Surrogate-model predictions

compound	space group	system	theory	remark	result
beta-SiC	-	1NN complex of substitutional In on the C site with one F atom in an interstitial position	ML-HSE06	shallow levels aren't counted	E(+2/+1) − E_VBM 0.47 eV
monoclinic HfO2	-	phosphorus in place of one oxygen atom paired with scandium substituting for hafnium	ML-estimated HSE06	-	binding energy associated with P_O(-1) + Sc_Hf(-1) → P_O–Sc_Hf(-2) -0.16 eV
alpha-Al2O3	R-3c	substitutional As on the O sublattice paired with Mg replacing an Al atom	ML-predicted HSE06	-	pair binding energy (As_O(0) + Mg_Al(-1) → As_O–Mg_Al(-1)) 0 eV